According to ML-r2SCAN with HSE06 band edges, an O interstitial in monoclinic SrLa2PtO6 (P21/c, no. 14) (remark: further charges may be stable) has a transition level above valence band (+1/0) of 0.49 eV.
At the ML-DFT (r2SCAN) level, cubic PaRu3C (210) (Pm-3m, no. 221) shows a surface energy of 2.36 J/m².
At the ML-r2SCAN+rVV10 level, Si-Al-O-N glass (cation ratio Si:Al = 76:24, N/(N+O) = 0.39) (remark: a learned potential made the glass) shows a formation energy of -2.18 eV/atom.
At the ML-r2SCAN+U level, rhombohedral KLa2FeO6 (R-3, no. 148) shows an energy of formation of -2.61 eV per atom.